## a-Te0.52Ge0.42Ga0.06
an ML model of a learned potential results
density: 5.38 g/cm³

## amorphous Y49Zr31Al20 oxide
ML-r2SCAN results
remark: a learned potential made the glass
static dielectric constant: 18.5

## Ca0.9N0.1O1.05/GaAs gate stack
ML-r2SCAN with hybrid band edges results
remark: a learned potential made the glass; this method failed a lab check
electron barrier: 1.28 eV

## Cu3NbSe4(100)/Mg3Sb2(0001) interface, fit 3
ML-r2SCAN+rVV10 results
remark: this method failed a lab check
work of separation: 0.93 J/m²

## lanthanum zirconium oxide La4Zr3O12 [No. 1], niobium substituting for oxygen (Nb_O)
ML-HSE06 results
remark: further charges may be stable
transition level above valence band (0/-1): 3.94 eV

## nickel palladium antimonide NiPdSb6 [No. 12]
ML-r2SCAN+rVV10 results
formation energy: -0.18 eV/atom

## intermetallic Ag3Co8Ni [No. 156]
ML-r2SCAN results
predicted band gap: 0.00 eV

## junction between GaSb0.0625As0.9375 and In0.1875Ga0.8125As0.875Sb0.125 on GaAs(110)
ML-HSE06 with spin–orbit coupling results
remark: this method failed a lab check
electron barrier from the first layer into the second: -0.10 eV

## 1L SnO contacted by Cu(111)
ML-r2SCAN+rVV10 with HSE06 band edges results
remark: this method failed a lab check
electron barrier: 1.47 eV

## C12H14Cl2N2Ge [No. 14]
ML-r2SCAN+rVV10 results
predicted band gap: 3.27 eV

## TlY2Rb6Cs3Sb6O18(0001) [No. 164], from the bulk band edges
ML-r2SCAN results
ionization energy: 3.92 eV

## Ag2C2O4(010) [No. 55], from the bulk band edges
ML-HSE06 results
ionization energy: 7.02 eV

## a-C0.49Si0.26H0.21O0.04 (2.405 g/cc)
ML-r2SCAN results
remark: a learned potential made the glass
static dielectric constant: 9.6

## 1L phosphorene contacted by Ir(110)
ML-r2SCAN+rVV10 results
unrelaxed work of separation: 5.05 J/m²

## C9H9ClO [No. 43]
ML-r2SCAN+rVV10 results
mean electron effective mass: 5.2 m_e

## Mo0.45Pd0.25Nb0.19Al0.11 metallic glass
ML-r2SCAN results
remark: a learned potential made the glass
formation energy: 0.04 eV/atom

## Sr5Pr6As13Pd6 [R-3m]
ML-r2SCAN results
shear modulus: 35.0 GPa

## AgCdGaSe3 [Cm], (010) surface
ML-r2SCAN results
ionization energy: 5.75 eV

## FeAl6(001) contact to BaSnF6(10-10), fit 4
ML-r2SCAN+rVV10 with HSE06 band edges results
remark: this method failed a lab check
electron barrier: 0.58 eV

## lutetium gallium selenide Lu3GaSe2 [No. 139], selenium diffusion via vacancies, path: the easiest
ML-r2SCAN on a learned potential's paths results
migration barrier: 2.58 eV

## amorphous Al42Si30Ta28 oxide
ML-r2SCAN results
remark: a learned potential made the glass
predicted gap with tail states: 3.79 eV

## KNaV4O9·2H2O [No. 15]
ML-HSE06 results
predicted band gap: 3.20 eV

## 4H-SiC(0001) contacted by MoP
ML-r2SCAN results
interface energy: 1.73 J/m²

## intermetallic Nb2RuIr3 [No. 65]
ML-r2SCAN results
plasma frequency: 5.45 eV